Approximate values: calculated results with some random noise added.

The value we adopt for the approximate DFT-r2SCAN E_rel (lowest found at r = 4.01 Å, q = +1, zero at the nearest pair) of P_Ge-Si_Ge in diamond-cubic Ge (Fd3̄m, #227) is 0.15 eV.
The short answer is that the approximate DFT-r2SCAN E_rel (lowest found at r = 4.77 Å, q = -1, zero at the nearest pair) for N_S-O_S in 2H-MoS₂ is about 0.12 eV.
Checked the approximate DFT-r2SCAN E_rel (lowest found at r = 4.56 Å, q = +1, zero at the nearest pair) for In_Zn-Mg_Zn in wurtzite ZnO and got about -0.2 eV.
The approximate DFT-r2SCAN prediction for the E_rel (lowest found at r = 4.98 Å, q = 0, zero at the nearest pair) of F_O-Y_Hf in baddeleyite-type HfO₂ is about 0.41 eV.
The approximate DFT-r2SCAN number for the E_rel (lowest found at r = 4.37 Å, q = 0, zero at the nearest pair) of Zn_Al-Zr_Al in wurtzite AlN is 0.02 eV.
For reference, the approximate DFT-r2SCAN E_rel (lowest found at r = 3.98 Å, q = -2, zero at the nearest pair) for Nb on Mo's site next to P on S's site in 2H-MoS2 (P63/mmc) is about -0.2 eV.
Property: E_rel (lowest found at r = 4.28 Å, q = 0, zero at the nearest pair); system: C_O-W_Hf in monoclinic HfO₂ (P2₁/c, #14) (remark: C_O–W_Hf can rearrange into a lower defect); approximate DFT-r2SCAN value: about 3.56 eV.
The approximate DFT-r2SCAN data give the E_rel (lowest found at r = 5.36 Å, q = +2, zero at the nearest pair) for Hf_Al-Si_Al in rhombohedral LaAlO₃ (R3̄c, #167) as about 0.1 eV.
The short answer is that the approximate DFT-r2SCAN E_rel (lowest found at r = 3.96 Å, q = -2, zero at the nearest pair) for N_S-Ta_W in tungstenite (WS₂) (P6₃/mmc, #194) is -0.13 eV.
For the E_rel (lowest found at r = 4.57 Å, q = 0, zero at the nearest pair) of Al_Zr-F_O in baddeleyite (ZrO₂), approximate DFT-r2SCAN yields about 0.47 eV.
We report the approximate DFT-r2SCAN E_rel (lowest found at r = 3.73 Å, q = +1, zero at the nearest pair) for As on N's site next to Si on Ga's site in wurtzite GaN (P63mc) as -0.1 eV.
The approximate DFT-r2SCAN prediction for the E_rel (lowest found at r = 5.08 Å, q = +3, zero at the nearest pair) of Al on In's site next to Mo on In's site in bixbyite In2O3 (Ia-3) is 0.3 eV.
For the E_rel (lowest found at r = 4.47 Å, q = 0, zero at the nearest pair) for Ag_Zn-Cl_S in sphalerite (ZnS), the approximate DFT-r2SCAN value is 0.13 eV.
For Ca_Zr-N_O in monoclinic ZrO₂, the E_rel (lowest found at r = 4.05 Å, q = -3, zero at the nearest pair) expected from approximate DFT-r2SCAN is -0.39 eV.
In the case of C on Si's site next to O on C's site in 3C-SiC (F-43m), the E_rel (lowest found at r = 3.61 Å, q = +2, zero at the nearest pair) from approximate DFT-r2SCAN is 1.68 eV.
The approximate DFT-r2SCAN result for the E_rel (lowest found at r = 4.34 Å, q = +1, zero at the nearest pair) of Mg on In's site next to a vacancy of O in bixbyite In2O3 (Ia-3) is 0.64 eV.
The approximate DFT-r2SCAN data give the E_rel (lowest found at r = 2.52 Å, q = -2, zero at the nearest pair) for Be_C-Sn_C in C (Fd3̄m, #227) as -1.7 eV.
